Surrogate-model predictions

* monoclinic HfO2, one Cu atom in an interstitial position next to a single Fe interstitial: estimated HSE06 (remark: shallow levels aren't counted) thermodynamic -1/-2 level above the valence band 5.57 eV
* Si2N2O, Mn in interstitial configuration, q = +1, orthorhombic: ML-HSE06 hopping barrier for long-range diffusion 0.32 eV
* wurtzite GaN, Re on Ga's site next to interstitial Be: ML-predicted HSE06 (remark: shallow levels aren't counted) ε(+5/+4) above the valence band maximum 0.06 eV
* cubic Y2O3 in Ia-3, 1NN complex of K substituting for Y with the K-on-Y substitution: estimated HSE06 binding energy in the neutral charge state 1.4 eV